Estimates for ideal, clean interfaces

Pm-3m CoAl(110) on top of C2/c ZrMo2O8(001) | surrogate r2SCAN+rVV10 (remark: this method failed a lab check: work of separation) | work of separation per unit area: 1.42 J/m2
R-3m LiPb(11-20) on Pnnm FeSe2(101) | surrogate r2SCAN+rVV10 (remark: this method failed a lab check: work of separation) | work of separation per unit area: 0.82 J/m2
I4/mmm In(110) on Fm-3m NaCl(110) | surrogate r2SCAN+rVV10 (remark: this method failed a lab check: work of separation) | work of separation per unit area: 0.28 J/m2
I4/mcm Zr2Si(001) on Cmcm CrB(010) | surrogate r2SCAN+rVV10 | work of separation per unit area: 5.53 J/m2
NiAl(110) on ZnO(10−10) (wurtzite structure) | surrogate r2SCAN+rVV10 (remark: this method failed a lab check: a work of adhesion's change between two substrates) | interface separation energy: 1.68 J/m2
Fd-3m NdPt2(111) on top of F-43m HoAuSn(110) | surrogate r2SCAN+rVV10 (remark: this method failed a lab check: work of separation) | work of separation per unit area: 2.73 J/m2
I4/m Hf5Te4(110) on Fm-3m CaO(100) | surrogate r2SCAN+rVV10 (remark: this method failed a lab check: work of separation) | work of separation per unit area: 0.57 J/m2
P-31m Ta2N(10-10) on top of Fm-3m CaTe(100) | surrogate r2SCAN+rVV10 (remark: this method failed a lab check: work of separation) | work of separation per unit area: 1.29 J/m2
P4/mmm TaRu(101) on P42/mnm MgTa2O6(100) | surrogate r2SCAN+rVV10 (remark: this method failed a lab check: work of separation) | work of separation per unit area: 2.69 J/m2
P213 RhSi(111) on P63/mmc Ta2GaC(0001) | surrogate r2SCAN+rVV10 | work of separation per unit area: 4.79 J/m2
Hf(0001) on NbSi2(0001) (C40 structure) | surrogate r2SCAN+rVV10 (remark: this method has passed no lab check, and failed one on pairs that react) | interface separation energy: 4.29 J/m2
Fd-3m HfMo2(100) on Fm-3m CoSi2(111) | surrogate r2SCAN+rVV10 | work of separation per unit area: 4.03 J/m2
P-3m1 Mg3Sb2(01-11) on R-3m RbErS2(0001) | surrogate r2SCAN+rVV10 | work of separation per unit area: 0.24 J/m2
I4/mmm ZrAl3(001) on Im-3m Li(100) | surrogate r2SCAN+rVV10 | work of separation per unit area: 1.91 J/m2
Fm-3m Al(110) on top of Ia-3 La2O3(110) | surrogate r2SCAN+rVV10 (remark: this method failed a lab check: work of separation) | work of separation per unit area: 1.58 J/m2
P63/mmc C(0001) on top of P42/nmc ZrO2(101) | surrogate r2SCAN+rVV10 (remark: this method failed a lab check: work of separation) | work of separation per unit area: 0.35 J/m2
P21/c MoO2(10-1) on F-43m ZnS(110) | surrogate r2SCAN+rVV10 (remark: this method failed a lab check: work of separation) | work of separation per unit area: 0.33 J/m2
P4/mmm PdHg(101) on top of I4/mcm Ta2B(211) | surrogate r2SCAN+rVV10 | work of separation per unit area: 3.08 J/m2
Fm-3m CaS(100) on top of R-3m Sr3V2O8(0001) | surrogate r2SCAN+rVV10 | work of separation per unit area: 0.62 J/m2
Pm-3m HoTl(111) on Fm-3m Mg2Si(111) | surrogate r2SCAN+rVV10 (remark: this method failed a lab check: work of separation) | work of separation per unit area: 1.38 J/m2
TaN(11−20) (ε-TaN structure) with a Fe(110) overlayer | surrogate r2SCAN+rVV10 (remark: this method has passed no lab check, and failed one on pairs that react) | interface separation energy: 3.18 J/m2
Pm-3m SrTiO3(110) on top of Fm-3m RbCl(100) | surrogate r2SCAN+rVV10 | work of separation per unit area: 0.44 J/m2
SrSnO3(001) (orthorhombic perovskite structure) with an Au(001) overlayer | surrogate r2SCAN+rVV10 (remark: this method failed a lab check: a work of adhesion's change between two substrates) | interface separation energy: 1.24 J/m2
Fd-3m LaRu2(100) on top of Cmc21 Bi2SiO5(110) | surrogate r2SCAN+rVV10 (remark: this method failed a lab check: work of separation) | work of separation per unit area: 2.92 J/m2